Surrogate-model predictions for real and hypothetical materials (not calculations):

Calculations on ordered Cs0.25Rb0.75Te in Cm, no. 8 with ML-r2SCAN yield a m_h of 1.80 m0. With ML-r2SCAN+U, we obtain for WTiSr2O6 in C2/m, no. 12 a m_h of 2.50 m0. With ML-r2SCAN, we obtain for SbNH3F6 in C2/c, no. 15 a m_h of 23.4 m0. With ML-r2SCAN, we obtain for Na4TePd3O12 in P21, no. 4 a m_h of 11.4 m0. Calculations on CsAc2K3Se6 in C2/m, no. 12 with ML-r2SCAN+rVV10 yield a m_h of 2.83 m0. With ML-r2SCAN, we obtain for V2Ni6O9 in R-3, no. 148 a m_h of 10.8 m0. With ML-r2SCAN+rVV10, we obtain for AlFeBiSe4 in P4/nnc, no. 126 a m_h of 6.2 m0. Calculations on C3H4N2O2 in C2/c, no. 15 with ML-r2SCAN+rVV10 yield a m_h of 5.3 m0.